# A fitted model's guesses for real and hypothetical materials

Formula	Symmetry	System	Functional	Remark	Result
Mg10VO12	C2	-	ML-r²SCAN+U	-	electron band mass 12.4 m0
C11H16N2O4S	P21	-	ML-r²SCAN+rVV10	-	hole effective mass mh* 10.7 m0
junction between In₀.₄₃₇₅Al₀.₃₇₅Ga₀.₁₈₇₅As and Mg₀.₄₃₇₅Hg₀.₅₆₂₅S grown on GaAs(110)	-	-	ML-HSE06 + spin-orbit coupling	this method failed a lab check	VBO (first layer relative to the second layer) 1.16 eV
orthorhombic SbIF₂	No. 29	F interstitial, Δμ at the growth limit of lowest defect ΔHf	ML-r²SCAN with HSE06 band edges	further charges may be stable	formation energy (EF = Eg/2) 0.37 eV
orthorhombic ordered Mg₀.₂₅Cd₀.₇₅S	No. 31	-	ML-DFT (r2SCAN)	-	estimated VBM–CBM gap 2.20 eV
I4₁/amd dimolybdenum nitride (001)/Fm3̄m magnesium selenide (100) stack	-	-	ML-r²SCAN+rVV10	this method failed a lab check	work of interfacial separation 1.23 J/m²
tetragonal zinc germanium phosphide	No. 122	Znᵢ diffusion, ion charge: 2, path: the easiest	ML-r²SCAN on a learned potential's paths	-	migration barrier Em 0.39 eV
monoclinic Sc₂Pd₃Au₄	No. 12	-	ML-DFT (r2SCAN)	-	heat of formation -0.70 eV per atom
monoclinic YSc₃O₆(101̄) surface	No. 12	-	ML-DFT (r2SCAN)	-	specific surface energy 1.02 J/m²
orthorhombic Fe₇Ga₅As₁₉	No. 52	-	ML-DFT (r2SCAN)	-	bulk modulus 96 GPa
monoclinic Sc₂VO₅(100) surface	No. 11	-	ML-r²SCAN+U	-	ionization energy 4.64 eV
monoclinic Sr₂Hf₃O₈	No. 12	-	ML-DFT (r2SCAN)	without LO-TO splitting	top zone-centre optical mode 664 cm^-1
orthorhombic MgRhCuZn(001) surface	No. 47	-	ML-DFT (r2SCAN)	-	work function 3.98 eV
K2S	Pnma	(010) surface	ML-r²SCAN+rVV10	-	specific surface energy 0.39 J/m²
triclinic Zn₄Cu₃Rh₉	No. 1	-	ML-r²SCAN, quasi-harmonic to first order	-	mean linear thermal expansion coefficient at 300 K from r2SCAN 10.8 10⁻⁶/K
Gd3InO6	Cmc21	interstitial B	an ML model of the study of a defect (r²SCAN, against HSE06's band edges)	further charges may be stable	defect formation energy at mid-gap under the most favorable growth conditions 1.01 eV
monoclinic Cu₂B₂SeS₃(001) surface	No. 5	-	ML-DFT (r2SCAN)	-	specific surface energy 0.44 J/m²
interface between CoGa and aluminum phosphide (001)	-	-	ML-r²SCAN with HSE06 band edges	this method failed a lab check	n-SBH 0.70 eV
monoclinic SiSeS	No. 14	N incorporated on the Se sublattice	ML-hybrid DFT (HSE06)	further charges may be stable	acceptor ionization energy (0/-) 0.94 eV
monoclinic Sr₈SiBi₂Te₃	No. 5	-	ML-hybrid DFT (HSE06)	-	estimated VBM–CBM gap 1.55 eV
Mn2ZrGe4O12	P4/nbm	-	ML-r²SCAN+U	-	elastic shear modulus 64 GPa
ScTaS4	P2/c	-	ML-DFT (r2SCAN)	-	clamped-ion permittivity ε∞ computed with the r2SCAN functional 9.2
orthorhombic magnesium antimonate	No. 60	Sb interstitial, Δμ at the growth limit of lowest defect ΔHf	ML-r²SCAN with HSE06 band edges	further charges may be stable	formation energy (EF = Eg/2) 1.52 eV
monoclinic ZrY(O₂)₂(100) surface	No. 5	from the bulk band edges	ML-DFT (r2SCAN)	-	ionization energy 6.61 eV